ML estimates for possibly hypothetical materials (not calculations)

PdSCl₂ [P-1] / ML-r2SCAN+rVV10 / predicted bandgap 1.43 eV
Li4Mn2Tl3CuCl12 [C2/m] / ML-r2SCAN+U+rVV10 / conduction-band effective mass 1.55 m₀
β-Y₀.₂₅In₀.₂₅Ga₁.₅O₃/β-(AlₓGa₁₋ₓ)₂O₃ (x = 0.25) heterojunction, coherently strained to (010)-oriented β-Al₁.₅In₀.₂₅Ga₀.₂₅O₃ / an ML model of a dielectric-dependent hybrid+SOC (remark: this method failed a lab check) / electron barrier from β-Y₀.₂₅In₀.₂₅Ga₁.₅O₃ into β-Al₀.₅Ga₁.₅O₃ 0.57 eV
Pca21 ZrO2(100) on I-42d CuInTe2(001) / ML-r2SCAN+rVV10 (remark: this method failed a lab check) / work of separation 0.48 J/m2
(SiO₂)₀.₇₅₈(B₂O₃)₀.₂₄₂ glass / ML-r2SCAN with HSE06's shift (remark: a learned potential made the glass; this method failed a lab check) / predicted Tauc gap 8.22 eV
Ti₃Mg₄Si₄ [Immm] / ML-DFT (r2SCAN) / ħω_p 2.41 eV
CaIn₂O₄ [Fd-3m], Mg_In defect / ML-r2SCAN with HSE06 band edges (remark: further charges may be stable) / acceptor ionization energy (0/-) 1.13 eV
TiN(001)/polar orthorhombic hafnia-structured HfO₂(210) interface / ML-r2SCAN+rVV10 with HSE06 band edges / n-type SBH 1.79 eV